Estimates for ideal, clean interfaces

| compound | method | remark | result |
|---|---|---|---|
| Cmmm Ta₅B₆(010)/Immm Na₂PtO₂(010) | ML-r2SCAN+rVV10 | this method failed a lab check: work of separation | work per unit area to separate the interface into two free surfaces 2.02 J m⁻² |
| C2/m Ni₃Sn₄(001)/Pm3̄m YPt₃(100) | ML-r2SCAN+rVV10 | - | work per unit area to separate the interface into two free surfaces 3.85 J m⁻² |
| Fd-3m C(110) on Immm Rb2PtS2(011) | ML-r2SCAN+rVV10 | - | work per unit area to separate the interface into two free surfaces 0.64 J m⁻² |
| P6₃/mmc CuAlO₂(101̄0)/I4̄ Cu₂ZnSnS₄(100) | ML-r2SCAN+rVV10 | - | work per unit area to separate the interface into two free surfaces 0.82 J m⁻² |
| Pnma Ni₂Si(001)/Fm3̄m LaMg₃(100) | ML-r2SCAN+rVV10 | - | work per unit area to separate the interface into two free surfaces 3.03 J m⁻² |
| I4̄3d Y₂C₃(100)/Pm3̄m Cu₃Au(100) | ML-r2SCAN+rVV10 | - | work per unit area to separate the interface into two free surfaces 2.43 J m⁻² |
| P4₂/mmc PtS(101)/I4̄2m Ag₂BaGeS₄(001) | ML-r2SCAN+rVV10 | - | work per unit area to separate the interface into two free surfaces 0.94 J m⁻² |
| R3̄m Ca₂PI(0001)/I4/mmm BaO₂(110) | ML-r2SCAN+rVV10 | - | work per unit area to separate the interface into two free surfaces 0.18 J m⁻² |
| Fm3̄m SrF₂(110)/R3̄m KHoS₂(101̄4) | ML-r2SCAN+rVV10 | - | work per unit area to separate the interface into two free surfaces 0.82 J m⁻² |
| P4/mmm MnIr(112)/P4/nmm SnO(001) | ML-r2SCAN+rVV10 | this method failed a lab check: work of separation | work per unit area to separate the interface into two free surfaces 1.48 J m⁻² |
| I4/mcm Mo₅Ge₃(110)/Cmmm BiTi₈O₇(010) | ML-r2SCAN+rVV10 | - | work per unit area to separate the interface into two free surfaces 2.3 J m⁻² |
| P6₃/mmc NiAs(101̄1)/Cmc2₁ Al₄CO₄(010) | ML-r2SCAN+rVV10 | this method failed a lab check: work of separation | work per unit area to separate the interface into two free surfaces 0.95 J m⁻² |
| Fm3̄m Pd(111)/P6/mmm LaZn₅(0001) | ML-r2SCAN+rVV10 | - | work per unit area to separate the interface into two free surfaces 4.04 J m⁻² |
| Fd3̄m C(111)/P2₁/m PbTi₃O₇(001) | ML-r2SCAN+rVV10 | - | work per unit area to separate the interface into two free surfaces 2.19 J m⁻² |
| Tl(0001)/Ti-ended orthorhombic perovskite-type CaTiO₃(010) | ML-r2SCAN+rVV10 | this method failed a lab check: a work of adhesion's change between two substrates | reversible work per unit area to separate the interface into two free surfaces 0.58 J m⁻² |
| P2₁/c Co₂Al₉(101)/P6₃/mmc PtSb(101̄0) | ML-r2SCAN+rVV10 | - | work per unit area to separate the interface into two free surfaces 2.05 J m⁻² |
| Pm-3m TmIn3(100) on P6/mmm ZrB2(0001) | ML-r2SCAN+rVV10 | - | work per unit area to separate the interface into two free surfaces 3.54 J m⁻² |
| Pm3̄m LaPd₃(100)/I4₁/amd YPO₄(110) | ML-r2SCAN+rVV10 | this method failed a lab check: work of separation | work per unit area to separate the interface into two free surfaces 0.9 J m⁻² |
| Pm3̄m Ba₃SnO(110)/Pm3̄m VTc(110) | ML-r2SCAN+rVV10 | - | work per unit area to separate the interface into two free surfaces 1.27 J m⁻² |
| Fm3̄m Rh(100)/Ibam Na₃AgO₂(001) | ML-r2SCAN+rVV10 | this method failed a lab check: work of separation | work per unit area to separate the interface into two free surfaces 1.13 J m⁻² |
| P-3m1 Ti2O(01-11) on I4/mmm In(101) | ML-r2SCAN+rVV10 | - | work per unit area to separate the interface into two free surfaces 2.06 J m⁻² |
| P6₃/mmc La(0001)/I4/mmm Na₂HgO₂(001) | ML-r2SCAN+rVV10 | this method failed a lab check: work of separation | work per unit area to separate the interface into two free surfaces 3.82 J m⁻² |
| P4/mmm MnPt(001)/I4₁/a SrZnF₄(001) | ML-r2SCAN+rVV10 | this method failed a lab check: work of separation | work per unit area to separate the interface into two free surfaces 1.22 J m⁻² |
| Pm3̄m LaMg(111)/P3̄m1 Ta₂C(011̄1) | ML-r2SCAN+rVV10 | - | work per unit area to separate the interface into two free surfaces 2.41 J m⁻² |